| compound | space group | system | functional | remark | result |
|---|---|---|---|---|---|
| metallic silver (Ag) | P63/mmc | Ba at infinite dilution | ML-DFT (r2SCAN) | - | heat of solution ΔH_sol from the pure element 0.87 eV |
| O8Sr6Ti | Fm-3m | point defect N_O | ML-hybrid DFT (HSE06) | further charges may be stable | acceptor level (0/-1) above Ev 2.06 eV |
| NiO6SiY2 | C2/m | - | ML-r²SCAN+U | - | me* 6.3 m₀ |
| As3InLa2Ru4 | P-4m2 | - | ML-DFT (r2SCAN) | - | estimated band gap 0.00 eV |